P3 Sb1 Sn2 Zn2 (C2), T = 300 K by ML-r²SCAN+rVV10 -> median group velocity of heat-carrying phonons 2.42 km s⁻¹
Ba1 C6 Ca3 Ge2 Si2 (P21), T = 300 K by ML-r2SCAN meta-GGA -> median group velocity of heat-carrying phonons 3.07 km s⁻¹
Ag1 In1 Se1 Te1 (I212121), T = 300 K by ML-r²SCAN+rVV10 -> median group velocity of heat-carrying phonons 1.30 km s⁻¹
O4 Sb1 Y1 (P21/c), T = 300 K by ML-r2SCAN meta-GGA -> median group velocity of heat-carrying phonons 3.26 km s⁻¹
Hg2 S4 Sr3 Te4 Zn3 (I-42m), T = 300 K by ML-r²SCAN+rVV10 -> median group velocity of heat-carrying phonons 1.45 km s⁻¹
Ag2FeSnTe4 (silver iron tin telluride) (Cm), T = 300 K by ML-r²SCAN+rVV10 -> median group velocity of heat-carrying phonons 1.38 km s⁻¹
Ba1 O6 Se1 Zr1 (P312), T = 300 K by ML-r2SCAN meta-GGA -> median group velocity of heat-carrying phonons 2.56 km s⁻¹
Mg2In2S5 (magnesium indium sulfide) (P-3m1), T = 300 K by ML-r²SCAN+rVV10 -> median group velocity of heat-carrying phonons 2.33 km s⁻¹
Ca1 Cu1 Se38 Y15 Zr7 (P2221), T = 300 K by ML-r2SCAN meta-GGA -> median group velocity of heat-carrying phonons 1.92 km s⁻¹
B6 O12 Se1 Zn4 (I-43m), T = 300 K by ML-r2SCAN meta-GGA -> median group velocity of heat-carrying phonons 3.93 km s⁻¹
MgHg2CdS4 (magnesium mercury cadmium sulfide) (I-42m), T = 300 K by ML-r²SCAN+rVV10 -> median group velocity of heat-carrying phonons 1.49 km s⁻¹
HgBe3Se4 (P-43m), at 300 K by ML-r2SCAN meta-GGA -> median group velocity of heat-carrying phonons 2.05 km s⁻¹